Estimates from a network trained on simulations (not simulated directly):

When RhSbSe [#198] is calculated with ML-r2SCAN meta-GGA, the isotope-pure κph at room temperature, averaged over directions (BTE, r2SCAN) is 17 W/m-K.